{"compound": "α-Al(100) on top of monoclinic Y₂GeO₅(20-1), fit 3", "method": "ML-r2SCAN+rVV10 with HSE06 band edges", "remark": "this method failed a lab check", "EF − Ev at the interface [eV]": 4.76}